Calculated results with some random noise added

compound, case, theory, remark, transition level above valence band (+1/0) [eV]
monoclinic HfO2, Al atom occupying a Hf site paired with an In_Hf substitution, approximate HSE06, the host may rearrange around Al_Hf–In_Hf(+1); a lower state of Al_Hf–In_Hf(+1) may be missing; the host may rearrange around Al_Hf–In_Hf(0), 0.44